Learned estimates of DFT results (not first-principles results)

Calculations on BiAu2La2 in P4/mbm, tetragonal with ML-r2SCAN+rVV10 yield an ε2 at 0.5 eV excluding the intraband (Drude) term of 42.6.
With ML-r²SCAN, we obtain for KTb2CuSe4 in Cmcm a crystal density of 5.97 g/cc.
With ML-r²SCAN, we obtain for ZnCu6GaBa2 in C2/m, monoclinic an ε2 at 5 eV excluding the intraband (Drude) term of 4.27.
With ML-r²SCAN, we obtain for Pd12AgGa15Sc2Sr6 in R3m, rhombohedral a lateral contraction ratio ν of 0.357.
With ML-r²SCAN, we obtain for InW2B3 in Cmmm, orthorhombic an atomic volume of 11.8 Å^3/atom.
With ML-r²SCAN, we obtain for Pt2NiScBa in I-4m2, tetragonal a d ln M/d ln V of 4.55.
With ML-r2SCAN + SOC, we obtain for Sn3K8GeTe8 in Cc, monoclinic a spin-splitting coefficient αVB of 0.2448 eV Å.
With ML-r2SCAN+U shifted to the HSE06 gap, we obtain for Ti8NaO13 in P1, triclinic a photon energy hν at the 10 per micron onset of direct absorption of 1.76 eV.
Calculations on Ga6Mg7Si3O22 in C2, monoclinic with ML-r²SCAN yield an average phonon frequency ⟨ω⟩ of 435 1/cm.
Calculations on Zn2Pt9Ag in P4/mmm with ML-r²SCAN yield an ε2 at 5 eV excluding the intraband (Drude) term of 4.90.
With ML-r2SCAN + SOC, we obtain for AgBa2BCl2O4 in Fmmm, orthorhombic a VB spin splitting of 0.00 meV.
Calculations on Bi6IrSc10 in P-31m, trigonal with ML-r²SCAN yield a smallest principal plasma frequency of 1.31 eV.